Rough figures, taken from calculations and perturbed at random.

Applied to crystalline NbAlC2 on amorphous Al2O3 (remark: a learned potential made the glass), approximate r²SCAN gives the work of adhesion W_ad for rigid separation as about 3.0 J/m^2.
In the case of sample 11 of the Si/amorphous Ti₀.₅₀Si₀.₅₀ junction with Si replaced by In at site 1 of the film (neighbour shell of 6 Ti and 2 Si), the n-SBH change from approximate HSE06 + spin-orbit coupling is -0.05 eV.
Modelling the Al_{Zn}–Hf_{In} center in indium gallium zinc oxide (InGaZnO₄) (P2/m, monoclinic, ordered alloy structure) with approximate PBE0, one finds that the association energy (> 0 is attractive) for (Al_{Zn}-Hf_{In}) (q = +2) from Al_{Zn} (q = +1) + Hf_{In} (q = +1) is 0.11 eV.
For Mo alloyed with As (T = 700 K), approximate r²SCAN gives the free energy of grain boundary segregation as about -0.87 eV.
